| Compound | Space group | System | Functional | Remark | Result |
|---|---|---|---|---|---|
| monoclinic Sn2AgAsSe6 | C2/c, no. 15 | - | ML-r2SCAN+rVV10 | without LO-TO splitting | highest phonon wavenumber at q = 0 (without LO–TO splitting) 238 1/cm |
| Br in the Al matrix (T = 400 K) | - | - | ML-r²SCAN | - | Gibbs free energy of grain boundary segregation -1.65 eV |
| triclinic Sr2MgZn2Sn2Si4O16 | P1, no. 1 | - | ML-r²SCAN | - | hole eff. mass 5.8 m0 |
| orthorhombic VCuTi2Si2(100) surface | Immm, no. 71 | - | ML-RPBE | - | RPBE-calculated sulfur adsorption energy ΔE_S* -2.90 eV |
| NiZr on top of Al2O3 | - | - | ML-r²SCAN | a learned potential made the glass; this method failed a lab check | effective work function 3.72 eV |
| Al4Co7Ni21 | P63mc | - | ML-r²SCAN | - | bare plasma frequency ω_pl 3.29 eV |
| Nb(110)/SrSnO3(001) interface | - | - | ML-r2SCAN+rVV10 with HSE06 band edges | - | n-type barrier height -0.23 eV |
| hexagonal Sn3CuTi5 | P63/mcm, no. 193 | - | ML-r²SCAN | - | rigidity modulus 72 GPa |
| LiGaO2 | Pna21 | Li and Ga on each other's sites, charge: 0 | ML-r²SCAN | - | formation energy of a pair of neighbouring anti-site defects 1.89 eV |
| monoclinic Hf2Ga2O7(11-1) surface | C2/m, no. 12 | - | an ML model of the study of adsorption in HSE06 (starting from r2SCAN's structures) | - | OH adsorption energy (HSE06) 1.83 eV |
| Mg in the Cu matrix (T = 850 K) | - | - | ML-r²SCAN | - | Gibbs free energy of grain boundary segregation -0.44 eV |
| hexagonal Ba3SbN | P63/mmc, no. 194 | selenium at the antimony position (SeSb) | ML-r2SCAN+rVV10 with HSE06 band edges | further charges may be stable | (+1/0) level relative to the valence band maximum 1.35 eV |